| Crystal | Method | Remark | Hole barrier from the first layer into the second [eV] |
|---|---|---|---|
| In0.25Ga0.75N0.125Sb0.875/Al0.9375Ga0.0625As0.0625Sb0.9375 interface on a (001) GaAs substrate | ML-HSE06 with spin–orbit coupling | this method failed a lab check | 0.49 |
| In0.5Al0.125Ga0.375As/Al0.625Ga0.375As0.125Sb0.875 on In0.81Al0.19As(001) | ML-HSE06 with spin–orbit coupling | this method failed a lab check | -0.34 |
| Zn0.875Mg0.125S0.0625Se0.9375/GaAs0.625P0.375 interface on a (001) GaAs substrate | ML-HSE06 with spin–orbit coupling | this method failed a lab check | -0.92 |
| Al0.0625Ga0.9375P0.625Sb0.375/Si0.53125Ge0.46875 interface on a (001) Si0.75Ge0.25 substrate | ML-HSE06 with spin–orbit coupling | this method failed a lab check | 0.30 |